Estimates, from a fitted model

For each compound: ML-estimated enthalpy of formation [eV/atom]; ML-estimated thermal expansion coefficient [ppm/°C]; ML-estimated thermal conductivity k [W/(m K)]; ML-estimated average atomic volume [Å^3]; ML-estimated indentation hardness [GPa]
Fe2Si0.02P0.98, -0.44 12.6 6.1 11.2 8.8
ZnSc2O4, -3.33 8.0 9 11.8 10.0
Hg5Ir, 0.03 20.0 12 22 1.04
SnBi6S11, -0.35 14.6 0.69 25 1.29
Mo4PdS4O18, -1.54 17.3 3.1 14.5 3.60
Ge21Cu8, 0.03 13.0 22 18.1 4.94
La5As3, -1.30 12.2 4.0 29 3.25
Cs3P5O9, -2.22 29.4 1.8 21 2.35